# Values estimated by a neural network for known or invented materials (not first-principles results)

ML-HSE06 predicts that Mg2InSiSe4 in P-3m1 has an estimated Eg (with SOC) of 1.06 eV.
ML-r2SCAN predicts that CaAgAl6 in P4/mmm has an estimated Eg (with SOC) of 0.00 eV.
ML-r2SCAN+rVV10 predicts that BaNi2ScBi in I-4m2 has an estimated Eg (with SOC) of 0.00 eV.
ML-r2SCAN gives SrPtSn2Ge in I4mm an estimated Eg (with SOC) of 0.00 eV.
ML-r2SCAN gives LaMg3Ga2 in Immm an estimated Eg (with SOC) of 0.00 eV.
ML-r2SCAN predicts that HfMg4Ti3Pd22 in Pm has an estimated Eg (with SOC) of 0.00 eV.
ML-r2SCAN predicts that BiPtS in P2_13 has an estimated Eg (with SOC) of 0.00 eV.
ML-r2SCAN predicts that La4Th2Ir3Pd3 in P2_1/m has an estimated Eg (with SOC) of 0.00 eV.
ML-HSE06 predicts that KRbPd2O5 in C2/m has an estimated Eg (with SOC) of 2.57 eV.
ML-r2SCAN gives Y5Ti6MnPd9Rh9 in P4/mmm an estimated Eg (with SOC) of 0.00 eV.
ML-r2SCAN gives Sr2ZnF6 in Cmce an estimated Eg (with SOC) of 5.73 eV.
ML-HSE06 gives Ba15CaO4F24 in Cm an estimated Eg (with SOC) of 4.74 eV.
ML-HSEsol gives Ga8In7BiAs8P8 in P1 an estimated Eg (with SOC) of 0.42 eV.
ML-r2SCAN predicts that Na3HfSc2Co3S9 in P-1 has an estimated Eg (with SOC) of 0.69 eV.
ML-HSE06 gives Sn7Y6OF30 in R-3 an estimated Eg (with SOC) of 4.58 eV.
ML-HSE06 predicts that barium zinc oxysulfide (BaZnOS) in Cmcm has an estimated Eg (with SOC) of 3.44 eV.
ML-r2SCAN gives DyMn4Al10Cr4Au16 in P4mm (remark: 4f levels left out) an estimated Eg (with SOC) of 0.00 eV.
ML-HSE06 gives S23H22ClN3O3 in P1 an estimated Eg (with SOC) of 3.50 eV.
ML-GW (G₀W₀@r2SCAN) gives Li7Ta8CoO16 in I4/mmm an estimated Eg (with SOC) of 1.06 eV.
ML-r2SCAN gives HfTa2Ti3 in P4/mmm an estimated Eg (with SOC) of 0.00 eV.
ML-HSE06 gives CsRbCeSn2Cl10 in P1 an estimated Eg (with SOC) of 1.70 eV.
ML-HSE06 predicts that BiI5Br6 in P-1 has an estimated Eg (with SOC) of 1.88 eV.
ML-HSE06+D3 gives Cs3Li2Pu5Au5S15 in P1 an estimated Eg (with SOC) of 1.09 eV.
ML-HSE06 predicts that MgSiAsP in Cc has an estimated Eg (with SOC) of 1.87 eV.
ML-HSE06 predicts that Bi6H15CdN9O3 in Cc has an estimated Eg (with SOC) of 2.11 eV.
ML-HSE06 gives MnAc2Cl2 in P-3m1 an estimated Eg (with SOC) of 0.26 eV.
ML-r2SCAN gives Fe3Mn2Ir3 in Pmmm an estimated Eg (with SOC) of 0.00 eV.
ML-HSE06 gives Ca2SrWO6 in I4/m an estimated Eg (with SOC) of 4.44 eV.
ML-r2SCAN+rVV10 predicts that Cs6Rb4Zn10Sb5P5 in P4mm has an estimated Eg (with SOC) of 0.44 eV.
ML-HSE06 gives Ta3Ti2TeBr8N2F in Cm an estimated Eg (with SOC) of 1.00 eV.
ML-r2SCAN+rVV10 predicts that K2BeTlBr6 in P2_1/c has an estimated Eg (with SOC) of 0.37 eV.
ML-HSE06 gives CoSi4Sn in I-42m an estimated Eg (with SOC) of 0.04 eV.